Values estimated by a neural network for known or invented materials.

Calculations on Zn2(CO3)(OH)2 (#14) with ML-GW (G₀W₀@r²SCAN) yield an estimated bandgap energy of 6.61 eV.